## a-SiO₂ with an AuOs metal gate
ML-r2SCAN results
remark: a learned potential made the glass; this method failed a lab check
WF_eff: 4.58 eV

## a-ZrO₂ with a PdAl metal gate
ML-r2SCAN results
remark: a learned potential made the glass; this method failed a lab check
WF_eff: 3.95 eV

## crystalline Ta3Ru on amorphous HfO2 with 7 O/nm² between them
ML-r2SCAN results
remark: a learned potential made the glass; this method failed a lab check
WF_eff: 4.08 eV

## a-Al₂O₃ with a crystalline W₃Rh metal gate, with 2 interfacial O atoms per nm²
ML-r2SCAN results
remark: a learned potential made the glass; this method failed a lab check
WF_eff: 4.51 eV